crystal	method	remark	result
MgS/InAlP (87.5% In) heterojunction (substrate: GaAs(110))	ML-HSE06+SOC	this method failed a lab check	barrier height for electrons going from MgS to In₀.₈₇₅Al₀.₁₂₅P -0.57 eV
CdSTe (6.25% Te)/In₀.₃₁₂₅Al₀.₆₈₇₅As₀.₉₃₇₅P₀.₀₆₂₅ heterojunction (substrate: InP(001))	ML-HSE06+SOC	this method failed a lab check	barrier height for electrons going from CdS₀.₉₃₇₅Te₀.₀₆₂₅ to In₀.₃₁₂₅Al₀.₆₈₇₅As₀.₉₃₇₅P₀.₀₆₂₅ 0.85 eV
InGaAs (93.75% In)/HgZnTe (18.75% Hg) heterojunction (substrate: AlAs₀.₃₇₅Sb₀.₆₂₅(001))	ML-HSE06+SOC	this method failed a lab check	barrier height for electrons going from In₀.₉₃₇₅Ga₀.₀₆₂₅As to Hg₀.₁₈₇₅Zn₀.₈₁₂₅Te 1.25 eV
InPSb (31.25% Sb)/AlGaAs (31.25% Al) heterojunction (substrate: In₀.₃₇₅Al₀.₆₂₅As(001))	ML-HSE06+SOC	this method failed a lab check	barrier height for electrons going from InP₀.₆₈₇₅Sb₀.₃₁₂₅ to Al₀.₃₁₂₅Ga₀.₆₈₇₅As 0.31 eV
In0.5Ga0.5As0.9375Sb0.0625/Al0.25Ga0.75As0.9375Sb0.0625 on In0.8125Al0.1875As(001)	ML-HSE06+SOC	this method failed a lab check	barrier height for electrons going from In₀.₅Ga₀.₅As₀.₉₃₇₅Sb₀.₀₆₂₅ to Al₀.₂₅Ga₀.₇₅As₀.₉₃₇₅Sb₀.₀₆₂₅ 0.38 eV
Zn₀.₂₅Cd₀.₇₅Se₀.₃₁₂₅Te₀.₆₈₇₅/MgTe heterojunction (substrate: CdTe(001))	ML-HSE06+SOC	this method failed a lab check	barrier height for electrons going from Zn₀.₂₅Cd₀.₇₅Se₀.₃₁₂₅Te₀.₆₈₇₅ to MgTe 1.25 eV
AlGaSb (68.75% Al)/AlGaSb (12.5% Al) heterojunction (substrate: InAs(001))	ML-HSE06+SOC	this method failed a lab check	barrier height for electrons going from Al₀.₆₈₇₅Ga₀.₃₁₂₅Sb to Al₀.₁₂₅Ga₀.₈₇₅Sb -0.32 eV
Si0.6875Ge0.21875Sn0.09375/Si0.40625Ge0.59375 on Ge(001)	ML-HSE06+SOC	this method failed a lab check	barrier height for electrons going from Si₀.₆₈₇₅Ge₀.₂₁₈₇₅Sn₀.₀₉₃₇₅ to Si₀.₄₀₆₂₅Ge₀.₅₉₃₇₅ 0.14 eV
Hg₀.₆₂₅Zn₀.₃₇₅Se₀.₀₆₂₅Te₀.₉₃₇₅/Hg₀.₁₂₅Zn₀.₈₇₅Se₀.₁₈₇₅Te₀.₈₁₂₅ heterojunction (substrate: CdTe(001))	ML-HSE06+SOC	this method failed a lab check	barrier height for electrons going from Hg₀.₆₂₅Zn₀.₃₇₅Se₀.₀₆₂₅Te₀.₉₃₇₅ to Hg₀.₁₂₅Zn₀.₈₇₅Se₀.₁₈₇₅Te₀.₈₁₂₅ 0.64 eV
In0.125Al0.625Ga0.25N/In0.25Ga0.75N on Al0.125Ga0.875N(10−10)	ML-HSE06+SOC	this method failed a lab check	barrier height for electrons going from In₀.₁₂₅Al₀.₆₂₅Ga₀.₂₅N to In₀.₂₅Ga₀.₇₅N -0.87 eV
SiGe (71.875% Ge)/Ge heterojunction (substrate: Al₀.₇₅Ga₀.₂₅As(110))	ML-HSE06+SOC	this method failed a lab check	barrier height for electrons going from Si₀.₂₈₁₂₅Ge₀.₇₁₈₇₅ to Ge 0.02 eV
In₀.₃₇₅Al₀.₄₃₇₅Ga₀.₁₈₇₅N/In₀.₀₆₂₅Al₀.₈₇₅Ga₀.₀₆₂₅N heterojunction (substrate: ZnO(0001))	ML-HSE06+SOC	this method failed a lab check	barrier height for electrons going from In₀.₃₇₅Al₀.₄₃₇₅Ga₀.₁₈₇₅N to In₀.₀₆₂₅Al₀.₈₇₅Ga₀.₀₆₂₅N 1.38 eV
MgS₀.₁₂₅Se₀.₈₁₂₅Te₀.₀₆₂₅/AlAsP (18.75% P) heterojunction (substrate: In₀.₁₅Ga₀.₈₅As(001))	ML-HSE06+SOC	this method failed a lab check	barrier height for electrons going from MgS₀.₁₂₅Se₀.₈₁₂₅Te₀.₀₆₂₅ to AlAs₀.₈₁₂₅P₀.₁₈₇₅ -0.24 eV
MgSSe (81.25% Se)/GaAsSb (50% Sb) heterojunction (substrate: GaAs(001))	ML-HSE06+SOC	this method failed a lab check	barrier height for electrons going from MgS₀.₁₈₇₅Se₀.₈₁₂₅ to GaAs₀.₅Sb₀.₅ -0.21 eV
GaSb/InGaAs (62.5% In) heterojunction (substrate: Zn₀.₂₅Cd₀.₇₅Se(001))	ML-HSE06+SOC	this method failed a lab check	barrier height for electrons going from GaSb to In₀.₆₂₅Ga₀.₃₇₅As -0.94 eV
AlAsSb (25% Sb)/In₀.₀₆₂₅Al₀.₆₈₇₅Ga₀.₂₅As₀.₅₆₂₅Sb₀.₄₃₇₅ heterojunction (substrate: GaAs(001))	ML-HSE06+SOC	this method failed a lab check	barrier height for electrons going from AlAs₀.₇₅Sb₀.₂₅ to In₀.₀₆₂₅Al₀.₆₈₇₅Ga₀.₂₅As₀.₅₆₂₅Sb₀.₄₃₇₅ 0.14 eV
ZnCdSe (18.75% Zn)/InAlAs (12.5% In) heterojunction (substrate: Zn₀.₃₇₅Cd₀.₆₂₅Se(001))	ML-HSE06+SOC	this method failed a lab check	barrier height for electrons going from Zn₀.₁₈₇₅Cd₀.₈₁₂₅Se to In₀.₁₂₅Al₀.₈₇₅As 0.78 eV
In₀.₅Al₀.₁₂₅Ga₀.₃₇₅As/In₀.₁₂₅Ga₀.₈₇₅As₀.₄₃₇₅Sb₀.₅₆₂₅ heterojunction (substrate: InP(001))	ML-HSE06+SOC	this method failed a lab check	barrier height for electrons going from In₀.₅Al₀.₁₂₅Ga₀.₃₇₅As to In₀.₁₂₅Ga₀.₈₇₅As₀.₄₃₇₅Sb₀.₅₆₂₅ 0.32 eV
InGaAs (31.25% In)/AlAsP (75% P) heterojunction (substrate: GaAs(001))	ML-HSE06+SOC	this method failed a lab check	barrier height for electrons going from In₀.₃₁₂₅Ga₀.₆₈₇₅As to AlAs₀.₂₅P₀.₇₅ 0.06 eV
In₀.₅Ga₀.₅As₀.₉₃₇₅P₀.₀₆₂₅/CdSeTe (6.25% Te) heterojunction (substrate: InAs(001))	ML-HSE06+SOC	this method failed a lab check	barrier height for electrons going from In₀.₅Ga₀.₅As₀.₉₃₇₅P₀.₀₆₂₅ to CdSe₀.₉₃₇₅Te₀.₀₆₂₅ 0.18 eV
In0.6875Al0.3125As0.875P0.125/Al0.75In0.25As0.375Sb0.625 on InP(001)	ML-HSE06+SOC	this method failed a lab check	barrier height for electrons going from In₀.₆₈₇₅Al₀.₃₁₂₅As₀.₈₇₅P₀.₁₂₅ to Al₀.₇₅In₀.₂₅As₀.₃₇₅Sb₀.₆₂₅ 0.65 eV
Si0.96875Sn0.03125/Si0.25Ge0.75 on Si0.5Ge0.5(001)	ML-HSE06+SOC	this method failed a lab check	barrier height for electrons going from Si₀.₉₆₈₇₅Sn₀.₀₃₁₂₅ to Si₀.₂₅Ge₀.₇₅ 0.52 eV
ZnO/AlGaN (81.25% Al) heterojunction (substrate: ZnO(0001))	ML-HSE06+SOC	this method failed a lab check	barrier height for electrons going from ZnO to Al₀.₈₁₂₅Ga₀.₁₈₇₅N 1.32 eV
In0.375Ga0.625As/Al0.375Ga0.625As0.6875Sb0.3125 on InP(001)	ML-HSE06+SOC	this method failed a lab check	barrier height for electrons going from In₀.₃₇₅Ga₀.₆₂₅As to Al₀.₃₇₅Ga₀.₆₂₅As₀.₆₈₇₅Sb₀.₃₁₂₅ 0.67 eV